Sc17B36La (R-3m), (10-14) surface by ML-r2SCAN meta-GGA => vacuum work function 3.63 eV
cubic NaCeOsH6 (F-43m) by ML-r2SCAN meta-GGA => effective mass of electrons 22.6 m0
a-(Si0.67Ge0.33)O2 by ML-r2SCAN+rVV10 (remark: a learned potential made the glass) => energy of formation -2.55 eV/atom
monoclinic Ra2CaB2S6 (C2/m), temperature: 300 K by ML-r2SCAN+rVV10 => isotopically pure κph 1.26 W/m·K
amorphous Pb64Si28In8 oxide by ML-r2SCAN+rVV10 (remark: a learned potential made the glass) => elastic modulus 38.5 GPa
a-Zn-La-In-O (cation ratio Zn:La:In = 43:37:20) by ML-r2SCAN meta-GGA (remark: a learned potential made the glass) => ε(0) 18.9
orthorhombic TiCuAu2(010) (Pmmn) by ML-r2SCAN meta-GGA => γ_surf 1.53 J m⁻²
orthorhombic BaSrIn2Se5 (Pbca) by ML-r2SCAN+rVV10 => r2SCAN-BTE orientationally averaged lattice thermal conductivity at 300 K in the isotopically pure limit 0.77 W/m·K
orthorhombic AgHg6AlTe2Se6 (Fmm2) by ML-r2SCAN meta-GGA => E_f -0.33 eV/atom
GaSb/Al0.5625Ga0.4375As0.3125Sb0.6875, pseudomorphic on In0.6875Al0.3125As(001) by ML-HSE06 with spin–orbit coupling (remark: this method failed a lab check) => electron barrier from the first layer into the second layer 0.17 eV
orthorhombic CaMn2F6 (Pnma) by ML-r2SCAN+U+rVV10 => K0 83 GPa
Fe4In3Zn (R3) by ML-r2SCAN meta-GGA => ωp 3.74 eV
monoclinic V2CoCuNi12 (P2/m) by ML-r2SCAN, quasi-harmonic to first order => r2SCAN-calculated average linear thermal expansivity at T = 300 K 10.5 10⁻⁶/K
monoclinic Ba3Al6Ga2Te9S6(11-1) (C2/c), from the bulk band edges by ML-r2SCAN+rVV10 => ionization energy 5.75 eV
Au3Ta/amorphous ZrO2, with 2 O/nm² at the interface by ML-r2SCAN meta-GGA (remark: a learned potential made the glass; this method failed a lab check) => EWF 4.55 eV
PbHfO3/LaGa0.25Y0.75O3, pseudomorphic on KTaO3(001) by an ML model of a dielectric-dependent hybrid with spin–orbit coupling (remark: this method failed a lab check) => electron barrier from the first layer into the second layer 2.79 eV
cubic CaPd4In (F-43m) by ML-r2SCAN+rVV10 => G 37.2 GPa
hexagonal Be4GeTe5 (P6_3mc) by ML-r2SCAN+rVV10 => effective mass of electrons 0.43 m0
RuO2(110)/monolayer SnO contact by ML-r2SCAN+rVV10 with HSE06 band edges (remark: this method failed a lab check) => n-type Schottky barrier 2.32 eV
triclinic Na2Pd(SeO4)2 (P-1) by ML-r2SCAN meta-GGA => static εr 5.80
amorphous tantalum-tungsten-cobalt alloy (67 at.% Ta, 20 at.% W and 13 at.% Co) by ML-r2SCAN meta-GGA (remark: a learned potential made the glass; the modulus is about 15% above a fully relaxed glass's) => elastic modulus 158 GPa
a-Si-B-La-O (cation ratio Si:B:La = 60:27:13) by ML-r2SCAN meta-GGA (remark: a learned potential made the glass) => ε(0) 5.82
a-Zr-Ti-Ta-Si-O (cation ratio Zr:Ti:Ta:Si = 64:17:13:6) by ML-r2SCAN+rVV10 (remark: a learned potential made the glass) => energy of formation -3.47 eV/atom
Ga/GaP(110) contact by ML-r2SCAN meta-GGA => energy per unit interface area 0.73 J m⁻²